Rough figures, taken from calculations and perturbed at random.

The approximate HSE06 data give the pair binding energy for Li_Al[0] + Mg_Al[-] ⇌ (Li_Al–Mg_Al)[-] (positive means attraction) for Li on Al's site next to Mg on Al's site in wurtzite AlN (P63mc) as 0.4 eV.
The approximate HSE06 prediction for the pair binding energy for neutral pair from neutral constituents (positive means attraction) of a Ca_Ga-Hᵢ pair in beta-gallium sesquioxide is 4.32 eV.
The value we adopt for the approximate r²SCAN+rVV10 with HSE06 band edges band offset VBM(Mo₀.₇₅W₀.₂₅S₂) − VBM(PtTeSe) of PtTeSe on Mo0.75W0.25S2 (remark: this method failed a lab check: barrier for holes) is -0.22 eV.
Method: approximate r²SCAN+rVV10 with HSE06 band edges; property: band offset CBM(As₂Te₃) − CBM(PbTiO₃); structure: C2/m As2Te3(100) on P4mm PbTiO3(100); value: about -1.28 eV.
The predicted band offset VBM(ZrNBr) − VBM(SnSe₂) for monolayer SnSe₂ stacked on monolayer ZrNBr (remark: this method failed a lab check: barrier for holes), using approximate r²SCAN+rVV10 with HSE06 band edges, is about 0.14 eV.
The approximate HSE06 prediction for the ε(0/-) − E_v of F on O's site next to a vacancy of O in cubic Y2O3 (Ia-3) (remark: F_O–v_O(-1) has rearranged away from the named sites) is about 5.1 eV.
We consider vacancy-mediated vanadium diffusion on the niobium sublattice in bcc columbium (Im3̄m), for which the approximate r2SCAN E_a for diffusion is about 3.23 eV.
Method: approximate r²SCAN+rVV10 with HSE06 band edges; property: band offset VBM(K₂HgO₂) − VBM(Sc₂Si₂O₇); structure: I4/mmm K2HgO2(001) on C2/m Sc2Si2O7(110); value: 1.44 eV.
According to approximate HSE06 + SOC, the segregation energy ΔE_seg vs. bulk for substitutional In on Ge site 3 of plane 1, with 2 Ge and 2 Si nearest neighbors, in sample 7 of an amorphous Ti₀.₅₀(Si,Ge)0.50 contact to Si₀.₅Ge₀.₅ equals -1.0 eV.
Checked the approximate HSE06 segregation energy from bulk InP for In₀.₅Al₀.₅As on InP(001) with F incorporated interstitially at the interface (1.43×10¹⁴ per cm²) and got -0.67 eV.
The approximate r2SCAN E_a for diffusion for Cr migration by the vacancy mechanism in Ru (P63/mmc, hcp, on Ru's site, paired with a vacancy of Ru) is 4.9 eV.
For Cmcm TiSi2(001) on Cmcm TlI(111) (remark: this method failed a lab check: a barrier's change between two metals on one substrate), approximate r²SCAN+rVV10 with HSE06 band edges gives the Φ_Bp as 1.10 eV.
In this work, the ε(2+/+) − E_v for interstitial H next to interstitial N in wurtzite GaN (P63mc) at the approximate r2SCAN level is -0.52 eV.
